Estimates, from a fitted model

Each compound, then its ML-estimated hardness [GPa]
LuGe2: 3.2
strontium sulphite (P2_1/m): 2.9
Pr21Ru8In7N12: 4.4
AsRhGe3: 6.4
HfNbTaAuZrC5: 13
Si0.77Ge0.23S2: 3.0
Ti0.2W0.8C: 28
ErFeSi4: 10